Estimated by a model fitted to DFT

## hafnon, HfSiO4, C_Si-Na_Hf pair
estimated HSE06 results
pair binding energy (C_Si(-2) + Na_Hf(-3) → C_Si–Na_Hf(-5)): -1.53 eV

## α-quartz SiO2, first-neighbour pair formed by Hf occupying one Si site and substitutional Be on the Si site
estimated HSE06 results
remark: shallow levels aren't counted
location of ε(-1/-2) above the valence band edge: 3.35 eV

## InGaZnO4 (P2/m), nearest-neighbor pair of a fluorine interstitial and niobium on the gallium site, an ordered alloy
ML-estimated HSE06 results
Fermi-level-dependent binding energy at the valence band's top: -0.14 eV

## baddeleyite-type hafnium oxide, Lu dopant on a Hf site neighboring an interstitial vanadium atom
ML-predicted HSE results
binding energy of the complex (energy cost of separating the pair) for E_F = E_v + E_g/2: 0.69 eV

## rock-salt MgO, N(i), q = +3
ML-r2SCAN results
rate-limiting migration barrier: 1.27 eV

## wurtzite AlN, Be occupying one Al site directly beside La on the Al sublattice
ML-estimated HSE06 results
binding energy (positive if they attract) (Be_Al(-1) + La_Al(0) → Be_Al–La_Al(-1)): 0.33 eV

## 4H-carborundum (P63mc, no. 186), pair made of a vanadium-on-silicon substitution and a vanadium-on-silicon substitution
estimated HSE06 results
remark: shallow levels aren't counted
acceptor ionization energy (0/1-): 2.03 eV

## zinc-blende GaAs, complex of the Re_Ga substitutional defect and an extra Li atom between lattice sites at nearest-neighbour separation
ML-HSE06 results
equilibrium binding energy at mid-gap: 0.17 eV

## bixbyite In2O3, Na_In–V_In pair in the -5 charge state
ML-HSE06 results
migration barrier: 1.93 eV

## α-Al2O3, Cl_i-Na_i complex
surrogate HSE06 results
energy released by the reaction Cl_i(-1) + Na_i(-1) → Cl_i–Na_i(-2): 0.59 eV

## rutile GeO2, Ge_i interstitial beside an O vacancy
ML-estimated HSE06 results
remark: shallow levels aren't counted
+2/0 level, VBM-referenced: 3.43 eV

## TiSi2 (Fddd), S migration by the vacancy mechanism, C54, on Ti's site, paired with a vacancy of Ti
ML-estimated r2SCAN results
migration barrier: 3.83 eV

## hexagonal La2O3 (P-3m1), S on O's site next to Si on O's site
ML-HSE06 results
binding energy (Fermi level at the conduction band's bottom): 0.42 eV

## silicon, Au_Si substitution paired with a Hf atom occupying a Si site
ML-predicted HSE06 results
neutral complex dissociation energy: 0.7 eV

## wurtzite ZnO, first-neighbour pair formed by a single Ti atom replacing Zn and Zr on the Zn sublattice
ML-estimated HSE06 results
complex binding energy with E_F at the valence band's top: -1.64 eV

## 2H-WS2, complex of Li at a site normally held by W and a vacancy on the S sublattice at nearest-neighbour separation
estimated HSE06 results
remark: shallow levels aren't counted
transition level above valence band (0/-1): 0.29 eV